Estimates from a network trained on simulations for known or invented materials

ML-r2SCAN run on Pu2Te3Pt4O18 (P63cm) finished: conduction-band effective mass = 18.2 m0
ML-r2SCAN+rVV10 with HSE06 band edges run on Fm-3m BaSe(100) on F-43m GaN(110) finished: VBM of BaSe relative to GaN = 0.51 eV
ML-r2SCAN run on Au2HgGa2SrRb2O9 (P1, triclinic) finished: m_h = 3.6 m0
ML-r2SCAN+U run on ZnCaTeO5 (C2/c, monoclinic) finished: formation energy = -1.97 eV/atom
ML-r2SCAN run on Ga2Li3N3 (P3m1, trigonal), T = 300 K finished: isotopically pure lattice thermal conductivity = 13.0 W/(m·K)
ML-r2SCAN+rVV10 with HSE06 band edges run on Au(001) on Na2O(111) (antifluorite structure) finished: electron Schottky barrier = 2.60 eV
ML-r2SCAN run on Mg8In2Ga4Ni3 (I4/mmm) finished: bulk modulus B_0 = 62 GPa
ML-HSE06 + SOC run on InAs/In0.75Ga0.25As0.8125Sb0.1875 heterostructure (substrate: GaSb(110)) (remark: this method failed a lab check) finished: VBM of InAs relative to In0.75Ga0.25As0.8125Sb0.1875 = -0.19 eV